Surrogate-model predictions

According to estimated r2SCAN+rVV10, P-3m1 TiTe2(0001) on Fm-3m PbSe(111) (remark: this method failed a lab check: work of separation) has a work of separation of 0.3 J/m². According to estimated r2SCAN+rVV10, cubic Rb2SnCl6 (100) with a PbFCl-type BaHCl (001) overlayer has a work of separation of 0.15 J/m².